Tl3Bi3ZrS8 in R-3m, #166 | ML-HSE06 | predicted band gap: 1.14 eV
orthorhombic LiC(101)/orthorhombic SrHfO3(001) interface | ML-r2SCAN+rVV10 with HSE06 band edges | valence offset (film less substrate): -0.23 eV